FeCr2Se4 (space group C2/m), (20-1) surface / ML-r2SCAN meta-GGA / surface energy per unit area 0.35 J/m2
NbAs₂ (201̄) deposited on AgAlSe₂ (101) / ML-r2SCAN+rVV10 with HSE06 band edges (remark: this method failed a lab check) / φ_Bn 1.06 eV
LaCu₂/BP (001) / ML-r2SCAN with HSE06 band edges (remark: this method failed a lab check) / φ_Bn 0.90 eV
Co₃RhGe₄ (space group Pm) / ML-r2SCAN meta-GGA / incompressibility 154 GPa
amorphous As83Ti17 oxide / an ML model of a learned potential / density (d) 3.63 g/cm³
amorphous S22Si16Se62 / ML-r2SCAN+D3 (remark: a learned potential made the glass) / predicted band gap (tail states excluded) 2.02 eV
ZrNi3 on InGaP2(001) / ML-r2SCAN with HSE06 band edges (remark: this method failed a lab check) / φ_Bn 0.72 eV
C13H14Co (space group Pc) / ML-HSE06 hybrid DFT / predicted VBM–CBM gap 2.71 eV
PtAg (101) (space group P4/mmm) / ML-r2SCAN+rVV10 / surface energy per unit area 1.62 J/m2
Sc₂MnIn (space group P4/mmm) / ML-r2SCAN meta-GGA / shear elastic modulus 38.9 GPa
ordered TiGe₁.₅Si₀.₅ (space group C222₁), one silicon and one titanium atom with their lattice sites swapped, charge: 0 / ML-r2SCAN meta-GGA / defect formation energy E_form of a closely spaced antisite pair 2.59 eV
RbAgAc2F8 (space group P21) / ML-r2SCAN meta-GGA / effective mass (holes) 18.9 m0
CaHf3As2 (space group I4mm), (001) surface / an ML model of the study of adsorption in HSE06 (starting from r2SCAN's structures) / HSE06 ΔE_ads(Cl) -2.42 eV
BiPdTaO6 (space group P312) / ML-r2SCAN meta-GGA / effective mass (holes) 1.11 m0
SrCaSn (100)/ZnGeP₂ (100) interface / ML-r2SCAN+rVV10 with HSE06 band edges / ΔE_v (SrCaSn relative to ZnGeP₂) 0.53 eV
TbCo₆Ge₆ (213̄0) (space group P6/mmm) / ML-r2SCAN meta-GGA / E_vac − E_F 4.04 eV
interface of β-Al₁.₂₅Ga₀.₇₅O₃ with β-Al₀.₅In₀.₂₅Ga₁.₂₅O₃ (substrate: β-Al₀.₇₅Ga₁.₂₅O₃(001)) / an ML model of a dielectric-dependent hybrid with spin–orbit coupling (remark: this method failed a lab check) / ΔE_v (β-Al₁.₂₅Ga₀.₇₅O₃ relative to β-Al₀.₅In₀.₂₅Ga₁.₂₅O₃) -0.31 eV
CaIn₂GeO₆ (space group R3) / ML-r2SCAN meta-GGA / E_f -2.12 eV/atom
KAsSeO₆ (space group P312) / ML-r2SCAN meta-GGA / effective mass (holes) 12.8 m0
HfO₂ (111) (baddeleyite type) covered by Zn (0001) / ML-r2SCAN+rVV10 (remark: this method failed a lab check) / interfacial work of separation 0.60 J/m2
La3ZrN4 (space group Pm-3m) / ML-r2SCAN meta-GGA / average linear thermal expansion coefficient at 300 K 10.1 10⁻⁶/K
Sn dissolved in Ti at 500 K / ML-r2SCAN meta-GGA / free energy of solute segregation to grain boundaries -0.24 eV
Lu₃Zn deposited on a-SiO₂ / ML-r2SCAN meta-GGA (remark: a learned potential made the glass) / unrelaxed work of adhesion 3.29 J/m2
anti-anatase-structured Mo₂N (001) covered by Ca (111) / ML-r2SCAN+rVV10 (remark: this method failed a lab check) / interfacial work of separation 2.09 J/m2